Estimates for ideal, clean interfaces

tetragonal V3B2 (201) on a tetragonal AgLaOS (001) substrate; surrogate r2SCAN+rVV10 (remark: this method failed a lab check: work of separation); interface separation energy 2.3 J/m^2
Pm-3n Nb3Ge(111) on Pm-3n W(111); surrogate r2SCAN+rVV10; interface separation energy 6.2 J/m^2
hexagonal VP (10-10) on a cubic Mo3Si (100) substrate; surrogate r2SCAN+rVV10; interface separation energy 3.6 J/m^2
TiN (001)/SrVO3 (110) interface; surrogate r2SCAN+rVV10 (remark: this method has passed no lab check, and failed one on pairs that react); work of interfacial separation per unit area 1.3 J/m^2
Pt3Sn (111)/Sc-ended ScB2 (11−21) interface; surrogate r2SCAN+rVV10 (remark: this method has passed no lab check, and failed one on pairs that react); work of interfacial separation per unit area 3.4 J/m^2
hexagonal Pm (0001) on a tetragonal Ta2Ni (110) substrate; surrogate r2SCAN+rVV10; interface separation energy 3.6 J/m^2
δ-Ni2Si (100) on a hexagonal Nb3Te4 (10-10) substrate; surrogate r2SCAN+rVV10; interface separation energy 2 J/m^2
rock-salt HgPo (100) on a trigonal Te (10-10) substrate; surrogate r2SCAN+rVV10 (remark: this method failed a lab check: work of separation); interface separation energy 0.4 J/m^2
cubic YN (100) on a β-Lu2Si2O7 (110) substrate; surrogate r2SCAN+rVV10; interface separation energy 1.4 J/m^2
R-3m Ti8C5(0001) on P63/mmc Nb4AlC3(0001); surrogate r2SCAN+rVV10; interface separation energy 5.5 J/m^2
tetragonal Pt3Ge (101) on a tetragonal BaCu2O2 (100) substrate; surrogate r2SCAN+rVV10 (remark: this method failed a lab check: work of separation); interface separation energy 1.6 J/m^2
hexagonal NiAs (10-10) on a β-Mo2N (001) substrate; surrogate r2SCAN+rVV10; interface separation energy 2.2 J/m^2